{"formula": "BaCaTe4", "sg": "P4/nbm", "case": "N on Te's site", "xc": "ML-r²SCAN+rVV10 with HSE06 band edges", "remark": "further charges may be stable", "ε(0/−) − E_v [eV]": 0.0}
{"formula": "In27AsP26", "sg": "F-43m, cubic", "case": "In vacancy (V_{In})", "xc": "ML-r²SCAN+rVV10 with HSE06 band edges", "remark": "further charges may be stable", "ε(0/−) − E_v [eV]": 0.9}
{"formula": "InP", "sg": "P63mc, hexagonal", "case": "Mg-on-In substitution (Mg_{In})", "xc": "ML-DFT-HSE06", "remark": "further charges may be stable", "ε(0/−) − E_v [eV]": 0.1}
{"formula": "TlNbB2O6", "sg": "Pna21", "case": "Mg on Tl's site", "xc": "ML-DFT-HSE06", "remark": "further charges may be stable", "ε(0/−) − E_v [eV]": 4.2}